Task: estimate the ML-r²SCAN with HSE06 band edges result for Sc3In deposited on 3C-SiC (110) (remark: this method failed a lab check).
Answer: Schottky barrier Φn 0.49 eV

Q: What does ML-r²SCAN with HSE06 band edges give for ScCu2Ga deposited on β-Ga2O3 (100) (remark: this method failed a lab check)?
A: The Schottky barrier Φn is 0.00 eV.